ML estimates (not simulated directly):

- H9C11BrNO3 (P2/c): ML-r2SCAN+rVV10 DOS effective mass m*_DOS (holes) 7.6 m₀
- P6H5Y3O2 (P212121): ML-r2SCAN+rVV10 DOS effective mass m*_DOS (holes) 2.66 m₀